Calculated results with some random noise added

Formula & Symmetry & System & Functional & Remark & Result \\
\hline
rock-salt MgO & - & complex of Al substituting for Mg and a vacancy on the Mg site & approximate HSE06 & - & position of the +1/0 level above the VBM 0.7 eV \\
α-Al2O3 & - & one Mg atom in place of a host Al atom in the first coordination shell of one Cu atom in an interstitial position & approximate HSE06 & Mg_Al–Cu_i(+2) can rearrange into a lower defect; Mg_Al–Cu_i can rearrange into a lower defect & transition level for +2/+1 relative to the VBM 1.22 eV \\
quartz-type GeO2 & - & N_O substitution & approximate HSE06 & the host may rearrange around N_O(+2) & ε(+2/+1) − E_V 0.59 eV \\
InGaZnO4 & P2/m & Mg on Zn's site next to interstitial F, an ordered alloy & approximate HSE06 & Mg_Zn–F_i(+1) can rearrange into a lower defect; Mg_Zn–F_i can rearrange into a lower defect; the host may rearrange around Mg_Zn–F_i(+1) & +1/0 level, VBM-referenced 0.75 eV \\
wurtzite GaN & P63mc & complex of one F atom in an interstitial position and the Mn-on-Ga substitution at nearest-neighbour separation & approximate HSE06 & Mn_Ga–F_i can rearrange into a lower defect & +2/+1 level, VBM-referenced 0.51 eV \\
orthorhombic Si2N2O & - & 1NN complex of a vacant O site with a vacancy left by a missing O atom & approximate HSE06 & v_O–v_O(+4) may not be converged & ε(+4/+2) referenced to the valence band edge 0.38 eV \\
3C-SiC & - & P on Si's site next to a vacancy of Si & approximate HSE06 & P_Si–v_Si(+1) can rearrange into a lower defect; P_Si–v_Si can rearrange into a lower defect & transition level for +1/0 relative to the VBM 0.92 eV \\
rutile TiO2 & - & nearest-neighbour configuration of a vacant O site and Nb occupying one Ti site & approximate HSE06 & sensitive to the host's soft mode; Nb_Ti–v_O(+3) may not be converged & +3/0 level, VBM-referenced 3.39 eV \\
cubic InP & F-43m & nearest-neighbor pair of interstitial H and S on the P site & approximate HSE06 & - & +2/0 thermodynamic level (from VBM) 0.67 eV \\
α-quartz SiO2 & - & Al_Si substitutional defect adjacent to one Al atom in place of a host Si atom & approximate HSE06 & - & thermodynamic charge transition level (+1/0) from the valence band 0.32 eV \\
wurtzite AlN & P63mc & Be on Al's site next to a vacancy of N & approximate HSE06 & - & transition level above valence band (0/-1) 5.66 eV \\
diamond-cubic Ge & - & As on Ge's site next to a vacancy of Ge & approximate HSE06 & - & transition level for -1/-2 relative to the VBM 0.59 eV \\
polar orthorhombic HfO2 & - & Mg occupying one Hf site and N at a site normally held by O on neighbouring sites & approximate HSE06 & - & position of the +3/+2 level above the VBM 1.02 eV \\
zinc-blende GaP & - & S on P's site next to a vacancy of Ga & approximate HSE06 & - & -1/-2 ionization level above the VBM 0.41 eV \\
monoclinic Ga2O3 & - & N on O's site & approximate HSE06 & - & thermodynamic charge transition level (+1/0) from the valence band 1.02 eV \\
silicon & - & Bi on the Si sublattice directly beside the Te_Si substitutional defect & approximate HSE06 & - & E(+1/0) − E_VBM 1.25 eV \\